Estimates for ideal, clean interfaces

With surrogate r2SCAN+rVV10, we obtain for tetragonal Zr3Te(100) on a cubic LaMg(100) substrate a work per unit area to separate the interface into two free surfaces of 2.25 J/m2.
Calculations on tetragonal Ni2B(101) on a hexagonal WS2(0001) substrate with surrogate r2SCAN+rVV10 (remark: this method failed a lab check: work of separation) yield a work per unit area to separate the interface into two free surfaces of 1.03 J/m2.
With surrogate r2SCAN+rVV10, we obtain for cubic Cr3Si(100) on a cubic NbIr3(100) substrate a work per unit area to separate the interface into two free surfaces of 5.22 J/m2.
Calculations on tetragonal MnAl(001) on a monoclinic PbTi3O7(001) substrate with surrogate r2SCAN+rVV10 (remark: this method failed a lab check: work of separation) yield a work per unit area to separate the interface into two free surfaces of 1.91 J/m2.
With surrogate r2SCAN+rVV10, we obtain for cubic SiGe(110) on a tetragonal PrOCl(001) substrate a work per unit area to separate the interface into two free surfaces of 0.31 J/m2.
Calculations on P-6m2 ZrTe(10-10) on Fm-3m ThP(100) with surrogate r2SCAN+rVV10 yield a work per unit area to separate the interface into two free surfaces of 0.78 J/m2.
Calculations on rhombohedral Bi(0001) on an orthorhombic RuB2(100) substrate with surrogate r2SCAN+rVV10 yield a work per unit area to separate the interface into two free surfaces of 1.14 J/m2.
Calculations on P63/mmc Ti(0001) on P4/nmm CaHCl(001) with surrogate r2SCAN+rVV10 (remark: this method failed a lab check: work of separation) yield a work per unit area to separate the interface into two free surfaces of 0.59 J/m2.